Machine-learning estimates, not calculations

Al(111)/α-cristobalite-type SiO₂(111); surrogate r2SCAN+rVV10 (remark: this method failed a lab check: a work of adhesion's change between two substrates); reversible work per unit area to separate the interface into two free surfaces: 0.82 J m⁻²
I41/a BaMoO4(101) on I41/amd ScVO4(110); surrogate r2SCAN+rVV10; work per unit area to separate the interface into two free surfaces: 0.61 J m⁻²
TiW(111) [bcc (111)]/RbHoS₂(0001); surrogate r2SCAN+rVV10 (remark: this method failed a lab check: work of separation); work per unit area to separate the interface into two free surfaces: 0.77 J m⁻²
ScTe(101̄0)/PdTe₂(0001); surrogate r2SCAN+rVV10; work per unit area to separate the interface into two free surfaces: 0.67 J m⁻²
Al(110)/LaSF(101); surrogate r2SCAN+rVV10 (remark: this method failed a lab check: work of separation); work per unit area to separate the interface into two free surfaces: 0.83 J m⁻²
Nb₃B₂(100)/SrTiO₃(100); surrogate r2SCAN+rVV10 (remark: this method failed a lab check: work of separation); work per unit area to separate the interface into two free surfaces: 2.32 J m⁻²
NiAl(110)/Bi₂MgO₆(110); surrogate r2SCAN+rVV10 (remark: this method failed a lab check: work of separation); work per unit area to separate the interface into two free surfaces: 5.68 J m⁻²
Fm-3m Au(111) on P6/mmm MgB2(10-10); surrogate r2SCAN+rVV10; work per unit area to separate the interface into two free surfaces: 2.33 J m⁻²
PbSe(100)/cubic SrZrO₃(100); surrogate r2SCAN+rVV10; work per unit area to separate the interface into two free surfaces: 1.19 J m⁻²
Ni₃S₂(101̄1)/ErAs(100); surrogate r2SCAN+rVV10; work per unit area to separate the interface into two free surfaces: 1.78 J m⁻²
LiPd(101̄0)/Hf₃Si₂(100); surrogate r2SCAN+rVV10; work per unit area to separate the interface into two free surfaces: 3.82 J m⁻²
LiO(101̄0)/LaCuO₂(011̄2); surrogate r2SCAN+rVV10; work per unit area to separate the interface into two free surfaces: 0.86 J m⁻²
ZrSi(010)/Nb₃Si(100); surrogate r2SCAN+rVV10; work per unit area to separate the interface into two free surfaces: 3.51 J m⁻²
AuSn(101̄1)/LaOS(111); surrogate r2SCAN+rVV10 (remark: this method failed a lab check: work of separation); work per unit area to separate the interface into two free surfaces: 0.91 J m⁻²
NbRh₃(100)/PdCoO₂(0001); surrogate r2SCAN+rVV10; work per unit area to separate the interface into two free surfaces: 5.66 J m⁻²
P63/mmc Hf(0001) on R-3m Ba3P2O8(0001); surrogate r2SCAN+rVV10 (remark: this method failed a lab check: work of separation); work per unit area to separate the interface into two free surfaces: 0.63 J m⁻²